Rough figures, taken from calculations and perturbed at random

{"compound": "o-HfO₂", "space_group": "Pca2₁", "system": "Hf monovacancy next to H at an interstitial site (V_Hf–Hᵢ)", "method": "approximate hybrid DFT (HSE06)", "remark": "v_Hf–H_i(-5) may not be converged", "(3−/5−) thermodynamic transition level above the valence band edge [eV]": 5.38}